amorphous Si83P17 / ML-r2SCAN (remark: a learned potential made the glass) / formation energy 0.1 eV/atom
melt-quenched amorphous B$_{22}$C$_{43}$N$_{19}$H$_{16}$ (3.049 g/cm3) / ML-r2SCAN+rVV10 (remark: a learned potential made the glass) / formation energy 0.1 eV/atom
melt-quenched amorphous 70.9Al$_2$O$_3$–29.1HfO$_2$ (mol%) / ML-r2SCAN+rVV10 (remark: a learned potential made the glass) / formation energy -3.3 eV/atom
amorphous Pt89Sr11 oxynitride with 12% N / ML-r2SCAN+rVV10 (remark: a learned potential made the glass) / formation energy -1.1 eV/atom
melt-quenched amorphous Al$_{0.82}$Mg$_{0.18}$O$_{1.061}$N$_{0.233}$ / ML-r2SCAN+rVV10 (remark: a learned potential made the glass) / formation energy -2.8 eV/atom
melt-quenched amorphous Si$_{69}$Ga$_{13}$Te$_{18}$ / ML-r2SCAN+rVV10 (remark: a learned potential made the glass) / formation energy 0.1 eV/atom
melt-quenched amorphous H$_{21}$Si$_{26}$N$_{33}$C$_{20}$ (2.561 g/cm3) / ML-r2SCAN+rVV10 (remark: a learned potential made the glass) / formation energy -0.5 eV/atom
melt-quenched amorphous C$_{86}$Pb$_{14}$ (2.259 g/cm3) / ML-r2SCAN+rVV10 (remark: a learned potential made the glass) / formation energy 0.5 eV/atom
amorphous Al68Si26Hf6 oxide / ML-r2SCAN+rVV10 (remark: a learned potential made the glass) / formation energy -3.2 eV/atom
melt-quenched amorphous B$_{51}$Ni$_{29}$P$_{20}$ / ML-r2SCAN (remark: a learned potential made the glass) / formation energy 0.0 eV/atom
melt-quenched amorphous 71ZrO$_2$–29La$_2$O$_3$ (mol%) / ML-r2SCAN+rVV10 (remark: a learned potential made the glass) / formation energy -3.7 eV/atom
melt-quenched amorphous Hf$_{0.61}$Zr$_{0.39}$O$_{0.878}$N$_{0.748}$ / ML-r2SCAN+rVV10 (remark: a learned potential made the glass) / formation energy -2.7 eV/atom
a-Fe$_{89}$B$_7$Nb$_4$ / ML-r2SCAN (remark: a learned potential made the glass) / formation energy 0.1 eV/atom
amorphous Al55B35Si10 oxide / ML-r2SCAN+rVV10 (remark: a learned potential made the glass) / formation energy -2.9 eV/atom
melt-quenched amorphous Si$_{0.89}$Hf$_{0.11}$O$_{0.27}$N$_{1.153}$ / ML-r2SCAN+rVV10 (remark: a learned potential made the glass) / formation energy -1.4 eV/atom
melt-quenched amorphous Si$_{53}$Ta$_{19}$B$_{17}$H$_{11}$ (2.275 g/cm3) / ML-r2SCAN+rVV10 (remark: a learned potential made the glass) / formation energy 0.1 eV/atom